Estimated by a model fitted to DFT

| crystal | system | theory | result |
|---|---|---|---|
| monoclinic HfO2 | Ta incorporated on the Hf sublattice paired with I incorporated on the O sublattice | estimated DFT-HSE06 | E_bind (I_O′ + Ta_Hf^{×} ⇌ (I_O–Ta_Hf)′, energy released on pairing) 1.02 eV |
| GaN | Be at an interstitial site paired with Ge incorporated on the Ga sublattice | ML-predicted DFT-HSE06 | E_bind (Ge_Ga^{•} + Be_i^{••} ⇌ (Ge_Ga–Be_i)^{•••}, energy released on pairing) -1.04 eV |